Machine-learning estimates, not calculations

Formula, Space group, Case, Theory, Remark, Result
diamond cubic Si, -, "nearest-neighbor pair of an extra, interstitial Si atom and interstitial Cu", ML-estimated HSE06, shallow levels aren't counted, +1/0 level relative to the VBM 0.46 eV
zinc-blende GaAs, -, Li on Ga's site next to Sc on Ga's site, surrogate HSE06, shallow levels aren't counted, -1/-2 charge-state transition energy above the VBM 0.31 eV
β-Ga2O3, C2/m, nearest-neighbor pair of a Mn_Ga substitution and an Al_Ga substitution, ML-estimated HSE06, shallow levels aren't counted, (0/-1) level measured from the valence band maximum 2.75 eV
4H-SiC, -, first-neighbour pair formed by the P_Si substitutional defect and the In-on-C substitution, ML-predicted HSE06, shallow levels aren't counted, (+1/0) level measured from the valence band maximum 1.09 eV
c-In2O3, -, S substituting for O with an interstitial Mn atom as its nearest neighbour, surrogate HSE06, shallow levels aren't counted, +7/+6 level relative to the VBM 0.07 eV
monoclinic HfO2, -, "extra, interstitial N atom beside substitutional N on the O sublattice", estimated HSE06, shallow levels aren't counted, "+4/+2 level, VBM-referenced 1.02 eV"
cadmium telluride, -, substitutional Si impurity at the Cd site paired with a vanadium interstitial defect, estimated hybrid DFT (HSE06), shallow levels aren't counted, (+3/+2) charge transition level above the VBM 0.78 eV
corundum (Al2O3), -, "complex of substitutional titanium on the aluminum sublattice and an extra, interstitial copper atom", surrogate HSE06, shallow levels aren't counted, transition level above valence band (+3/+2) 2.1 eV
Si2N2O, Cmc21, first-neighbour pair formed by one Ge atom in place of a host Si atom and a single Al atom replacing Si, ML-predicted HSE06, shallow levels aren't counted, transition level above valence band (-1/-3) 5.84 eV
C-type Y2O3, -, first-neighbour pair formed by the O interstitial and Be at a site normally held by Y, estimated HSE06, shallow levels aren't counted, ε(+2/+1) − E_V 0.73 eV
fluorite CeO2, -, V_O vacancy beside a Cu atom occupying a Ce site, ML-HSE06, shallow levels aren't counted, -1/-2 charge-state transition energy above the VBM 3.3 eV
2H-WSe2, -, Ti_W substitution beside As on the W site, ML-predicted HSE06, shallow levels aren't counted, -2/-3 level relative to the VBM 1.22 eV
anatase TiO2, -, F interstitial paired with interstitial O, surrogate HSE06, shallow levels aren't counted, position of the +2/+1 level above the VBM 0.87 eV
HfZrO4, Pc, "nearest-neighbour pair of Si on the Zr sublattice and a single P atom replacing O, an ordered alloy", estimated HSE06, shallow levels aren't counted, location of ε(+1/-1) above the valence band edge 2.86 eV
ZnTe, F-43m, Nb substituting for Zn directly beside In at a site normally held by Zn, ML-predicted HSE06, shallow levels aren't counted, ε(+2/+1) referenced to the valence band edge 1 eV
rhombohedral perovskite LaAlO3, -, one O atom in place of a host La atom immediately neighbouring the Br_O substitutional defect, estimated HSE06, shallow levels aren't counted, transition level above valence band (+4/+3) 0.59 eV
"hafnon, HfSiO4", -, nearest-neighbor pair of N substituting for O and substitutional As on the O sublattice, ML-predicted HSE06, shallow levels aren't counted, E(+1/0) − E_VBM 2.98 eV
cubic Sc2O3, Ia-3, V_Sc-V_Sc pair, ML-HSE06, shallow levels aren't counted, ε(-2/-3) referenced to the valence band edge 2.2 eV
wurtzite GaN, P63mc, complex of Zr at a site normally held by Ga and the Fe interstitial at nearest-neighbour separation, surrogate HSE06, shallow levels aren't counted, "+2/+1 level, VBM-referenced 2.03 eV"
monoclinic ZrO2, -, C on Zr's site next to C on Zr's site, ML-estimated HSE06, shallow levels aren't counted, location of ε(+1/0) above the valence band edge 1.09 eV
wurtzite BeO, P63mc, La on Be's site next to Li on Be's site, estimated HSE06, shallow levels aren't counted, energy of the +2/+1 transition above the valence band top 0.04 eV
β-Si3N4, -, Mg_Si-Y_Si complex, estimated HSE06, shallow levels aren't counted, energy of the +1/0 transition above the valence band top 0.36 eV
α-quartz SiO2, -, single Fe atom replacing Si paired with the Si_O substitutional defect at nearest-neighbour distance, surrogate HSE06, shallow levels aren't counted, thermodynamic 0/-1 level above the valence band 4.8 eV
wurtzite AlN, P63mc, W_Al-Co_i complex, estimated HSE06, shallow levels aren't counted, transition level above valence band (-1/-2) 5.25 eV
hexagonal BN, -, O at an interstitial site with F on the N sublattice as its nearest neighbour, ML-predicted HSE06, shallow levels aren't counted, location of ε(0/-1) above the valence band edge 3.95 eV
tetragonal SrTiO3, I4/mcm, complex of one Ti atom in place of a host Sr atom and I occupying one O site at nearest-neighbour separation, surrogate HSE06, shallow levels aren't counted, thermodynamic +5/+3 level above the valence band 0.66 eV
ZrSiO4, I41/amd, substitutional La on the Si site as a nearest neighbour of interstitial Na, ML-predicted HSE06, shallow levels aren't counted, transition level above valence band (+1/0) 1.1 eV
CuAu-I ordered InGaAs2, -, "La atom occupying a Ga site paired with Sr in place of one In atom, an ordered alloy", surrogate HSE06, shallow levels aren't counted, ε(0/-1) referenced to the valence band edge 0.13 eV
diamond-cubic Ge, -, substitutional barium on the germanium sublattice next to interstitial potassium, surrogate HSE06, shallow levels aren't counted, +1/0 ionization level above the VBM 0.38 eV